At the ML-r2SCAN+rVV10 level, silicon yttrium tungsten oxide glass (Si0.46Y0.33W0.21O2.045) (remark: a learned potential made the glass) shows an energy of formation of -3.0 eV/atom. According to ML-r2SCAN+rVV10, indium zinc lanthanum oxide glass (In0.51Zn0.26La0.23O1.37) (remark: a learned potential made the glass) has an energy of formation of -2.2 eV/atom. According to ML-r2SCAN+rVV10, lanthanum niobium oxide glass (La0.5Nb0.5O2) (remark: a learned potential made the glass) has an energy of formation of -3.4 eV/atom. At the ML-r2SCAN+rVV10 level, aluminum silicon boron strontium oxide glass (Al0.45Si0.29B0.15Sr0.11O1.59) (remark: a learned potential made the glass) shows an energy of formation of -3.1 eV/atom. At the ML-r2SCAN+rVV10 level, Sc-Zr-O glass (cation ratio Sc:Zr = 92:8) (remark: a learned potential made the glass) shows an energy of formation of -3.8 eV/atom. According to ML-r2SCAN+rVV10, niobium potassium sodium tin oxide glass (Nb0.55K0.26Na0.14Sn0.05O1.675) (remark: a learned potential made the glass) has an energy of formation of -2.7 eV/atom. According to ML-r2SCAN+rVV10, Te-Ti-La-O glass (cation ratio Te:Ti:La = 78:15:7) (remark: a learned potential made the glass) has an energy of formation of -1.6 eV/atom. At the ML-r2SCAN+rVV10 level, amorphous Ti58N42 oxide (remark: a learned potential made the glass) shows an energy of formation of -2.5 eV/atom. At the ML-r2SCAN+rVV10 level, Te-In-Se glass (27 at.% In and 4 at.% Se, balance Te) (remark: a learned potential made the glass) shows an energy of formation of -0.2 eV/atom. At the ML-r2SCAN+rVV10 level, boron zirconium titanium oxide glass (B0.58Zr0.22Ti0.2O1.71) (remark: a learned potential made the glass) shows an energy of formation of -2.9 eV/atom. According to ML-r2SCAN+rVV10, Sb-Te-As-S glass (40 at.% Te, 12 at.% As and 7 at.% S, balance Sb) (remark: a learned potential made the glass) has an energy of formation of 0.0 eV/atom. According to ML-r2SCAN+rVV10, Hf23.5Sr21.7O27.4N27.4 glass (remark: a learned potential made the glass) has an energy of formation of -2.4 eV/atom. According to ML-r2SCAN+rVV10, silicon yttrium niobium tantalum oxide glass (Si0.52Y0.18Nb0.18Ta0.12O2.06) (remark: a learned potential made the glass) has an energy of formation of -3.1 eV/atom. At the ML-r2SCAN+rVV10 level, amorphous Ga68Si18Al14 oxide (remark: a learned potential made the glass) shows an energy of formation of -2.3 eV/atom. At the ML-r2SCAN+rVV10 level, Se-Ti-As glass (7 at.% Ti and 3 at.% As, balance Se) (remark: a learned potential made the glass) shows an energy of formation of -0.1 eV/atom. At the ML-r2SCAN+rVV10 level, Zr15.4Pb13.6B8.2Sr8.2O34.5N20.2 glass (remark: a learned potential made the glass) shows an energy of formation of -2.2 eV/atom. According to ML-r2SCAN+rVV10, amorphous Ge64As6Te30 (remark: a learned potential made the glass) has an energy of formation of 0.1 eV/atom. At the ML-r2SCAN+rVV10 level, aluminum tin indium gallium oxide glass (Al0.51Sn0.21In0.19Ga0.09O1.605) (remark: a learned potential made the glass) shows an energy of formation of -2.5 eV/atom. According to ML-r2SCAN+rVV10, amorphous Si76Sb13Al11 oxide (remark: a learned potential made the glass) has an energy of formation of -2.8 eV/atom. According to ML-r2SCAN+rVV10, W15.9La15.3O65.4N3.4 glass (remark: a learned potential made the glass) has an energy of formation of -2.9 eV/atom. At the ML-DFT (r2SCAN) level, Fe-B-Si glass (41 at.% B and 7 at.% Si, balance Fe) (remark: a learned potential made the glass) shows an energy of formation of 0.0 eV/atom. According to ML-r2SCAN+rVV10, amorphous Ti66Ni34 oxide (remark: a learned potential made the glass) has an energy of formation of -2.9 eV/atom. At the ML-r2SCAN+rVV10 level, amorphous O61B20Te19 oxide (remark: a learned potential made the glass) shows an energy of formation of -1.5 eV/atom. At the ML-r2SCAN+rVV10 level, Se-Ge-Sb-Te glass (27 at.% Ge, 24 at.% Sb and 18 at.% Te, balance Se) (remark: a learned potential made the glass) shows an energy of formation of 0.0 eV/atom.